Neural-network predictions for materials that may not exist (not calculations):

ML-r²SCAN run on tetragonal Y2Rh3AuGe4 [#115] finished: E_f = -0.79 eV per atom
ML-r²SCAN run on HfNi5P3 [Cmcm] finished: E_f = -0.75 eV per atom